Rough figures, taken from calculations and perturbed at random.

The value we adopt for the approximate r2SCAN segregation energy (from the interior of Ge) of F in an interfacial interstitial site of the Ge-on-Si(110) heterostructure (1.59×10¹⁴ per cm²) is about 0.00 eV.
System: an oxygen–lanthanum divacancy (Vac_O–Vac_La) in rhombohedral perovskite LaAlO3; functional: approximate HSE06; transition level above valence band (0/-1): 0.6 eV.
The approximate r2SCAN data give the binding energy (positive if they attract) (C_O(-1) + Hf_Al(+1) → C_O–Hf_Al(0)) for the hafnium–carbon complex (Hf_Al–C_O) in α-Al2O3 as about 1.28 eV.
The approximate HSE06 prediction for the binding energy (positive if they attract) (between neutral defects) of the vacancy–phosphorus complex (Vac_C–P_C) in 4H-SiC is about 2.0 eV.
Our approximate r2SCAN (VASP, relaxed) estimate of the segregation energy from the bulk for As for Si in the film (site 7, with 7 Ti, 2 Ge and 1 Si as neighbours) at a contact of amorphous Ti0.50(Si,Ge)0.50 on Si0.5Ge0.5, wide sample 3 is -1.49 eV.
Approximate HSE06 metastable transition level below conduction band (+2/+1) for the vacancy–silicon complex (Vac_O–Si_Ga) in InGaZnO4 (P2/m, an ordered alloy): about 1.12 eV.
The approximate PBE0 functional places the transition level above valence band (+1/0) for the zinc–zinc complex (Zn_Al–Zn_Al) in corundum (Al2O3) at about 0.91 eV.
